# Properties predicted by machine learning for known or invented materials (not first-principles results)

- Cs2KTlF6 (cesium potassium thallium fluoride) (space group Fm-3m), at 300 K: ML-r²SCAN percentage share of four-phonon interactions in the scattering of heat-conducting phonons 35.1
- Ca4La9Cr3PbS23 (space group C2/c), at 300 K: ML-r²SCAN percentage share of four-phonon interactions in the scattering of heat-conducting phonons 7.8
- Ba2NdGaO5 (barium neodymium gallium oxide) (space group P21), at 300 K: ML-r²SCAN percentage share of four-phonon interactions in the scattering of heat-conducting phonons 22.6
- Ba4O3F2 (space group C2/m), at 300 K: ML-r²SCAN percentage share of four-phonon interactions in the scattering of heat-conducting phonons 14.1
- Mg2TaZn2Se2O11 (space group P-1), at 300 K: ML-r²SCAN percentage share of four-phonon interactions in the scattering of heat-conducting phonons 10.1
- RbCuO (rubidium copper oxide) (space group Cmcm), at 300 K: ML-r²SCAN+rVV10 percentage share of four-phonon interactions in the scattering of heat-conducting phonons 19.5
- Ba2NbN3 (space group C2/c), at 300 K: ML-r²SCAN percentage share of four-phonon interactions in the scattering of heat-conducting phonons 8.8
- Mn2Nb2Ga4Ni3O18 (space group P21), at 300 K: ML-r²SCAN+U percentage share of four-phonon interactions in the scattering of heat-conducting phonons 4.58
- Rb2Ba3Co2Sb2S10 (space group C2/m), at 300 K: ML-r²SCAN+rVV10 percentage share of four-phonon interactions in the scattering of heat-conducting phonons 15.6
- BiVO(PO4) (space group P-1), at 300 K: ML-r²SCAN+U percentage share of four-phonon interactions in the scattering of heat-conducting phonons 7.7
- HgCdO2 (mercury cadmium oxide) (space group R-3m), at 300 K: ML-r²SCAN percentage share of four-phonon interactions in the scattering of heat-conducting phonons 12.8
- Y4Te5S (space group Cm), at 300 K: ML-r²SCAN+rVV10 percentage share of four-phonon interactions in the scattering of heat-conducting phonons 8.6